Q: What does ML-r²SCAN give for Sc₅Zn₂B₁₂C₁₂ (No. 166)?
A: The E_f is -0.4 eV atom⁻¹.

Q: What does ML-r2SCAN+rVV10 give for 84.4SiO₂–15.6Y₂O₃ glass (mol%) (remark: a learned potential made the glass)?
A: The material density is 3.1 g cm⁻³.